Estimated by a model fitted to DFT

ML-estimated r2SCAN+rVV10 run on Fm-3m NiSi2 (110)/Fd-3m LuIr2 (100) interface finished: separation work = 3.5 J m-2
ML-estimated r2SCAN+rVV10 run on R3c BiFeO3(11-20) on P-4m2 AlGaAs2(100) [zincblende (110)] finished: separation work = 1.9 J m-2
ML-estimated r2SCAN+rVV10 run on Pnma ZrPtGe(101) on P-6m2 ZrTe(11-20) finished: separation work = 2.2 J m-2
ML-estimated r2SCAN+rVV10 run on Pm-3m Ba3SnO (100)/Im-3m Na (100) interface finished: separation work = 0.7 J m-2
ML-estimated r2SCAN+rVV10 run on P4/nmm Ta2Se (001)/P4_2/mnm SnO2 (110) interface (remark: this method failed a lab check: work of separation) finished: separation work = 0.6 J m-2
ML-estimated r2SCAN+rVV10 run on P6/mmm FeSn (10-10)/Fdd2 PtF4 (010) interface (remark: this method failed a lab check: work of separation) finished: separation work = 3.1 J m-2
ML-estimated r2SCAN+rVV10 run on Fm-3m Au (110)/Fm-3m Co2MnSn (111) interface finished: separation work = 3.2 J m-2
ML-estimated r2SCAN+rVV10 run on Cmcm BaPdS2 (010)/P2_12_12_1 KAs (010) interface finished: separation work = 0.4 J m-2
ML-estimated r2SCAN+rVV10 run on Fd-3m PrPt2(100) on I-42m Cu2HgSiTe4(001) (remark: this method failed a lab check: work of separation) finished: separation work = 2 J m-2
ML-estimated r2SCAN+rVV10 run on La(111) on Nb2O5(110) (B-type pentoxide structure) (remark: this method failed a lab check: a work of adhesion's change between two substrates) finished: ideal work of separation (W_sep) = 2.9 J m-2
ML-estimated r2SCAN+rVV10 run on I4/mmm Ba3In2O6 (001)/R-3m NiCl2 (0001) interface finished: separation work = 0.3 J m-2
ML-estimated r2SCAN+rVV10 run on I4_1md NbAs (001)/P4_2/mnm IrO2 (110) interface finished: separation work = 4.3 J m-2
ML-estimated r2SCAN+rVV10 run on Pm-3m ZrIr3 (110)/Fd-3m Si (110) interface (remark: this method failed a lab check: work of separation) finished: separation work = 5.3 J m-2
ML-estimated r2SCAN+rVV10 run on Fd-3m Ti2C (100)/Pm-3m TiRe (100) interface finished: separation work = 6.6 J m-2
ML-estimated r2SCAN+rVV10 run on P6_3/mmc Mg (10-10)/R-3m Y2C (0001) interface finished: separation work = 1.7 J m-2
ML-estimated r2SCAN+rVV10 run on Fd-3m LaPt2 (100)/P2_1/m ZrTe3 (001) interface finished: separation work = 1.6 J m-2